Estimates, from a fitted model

For each compound: ML-estimated bandgap [eV]; ML-estimated Debye temperature [K]
TaK2Br3O11 4.31 234
BNa3Se3 2.89 194
Be3As2 (beryllium arsenide) 1.33 495
Cu1.74Ag0.06S 2.02 262
Be2CrCuTe4 0.69 238
ordered MoS0.5Se1.5 1.65 270
Cd0.99In0.01S 2.46 215
Rb0.5Te2Ag0.5Sb 0.56 153